| crystal | functional | predicted Eg^SOC [eV] |
|---|---|---|
| francisite-type BiCu3O2(SeO3)2I | ML-HSE06 | 2.12 |